Rough figures, taken from calculations and perturbed at random

cubic Sc2O3 (scandia) in Ia-3, #206, In hopping between interstitial positions, bixbyite, q = +3 by approximate HSE06 -> migration energy (E_m) for three-dimensional transport 0.97 eV
cubic AlAs (aluminum arsenide) in F-43m, #216, diffusion of Al-site Be via Al vacancies, zinc-blende, q = -4 by approximate r²SCAN (remark: The guest and the vacancy have formal charges of one sign, so they may repel, and be kept together only by the definition) -> migration energy (E_m) for three-dimensional transport 1.89 eV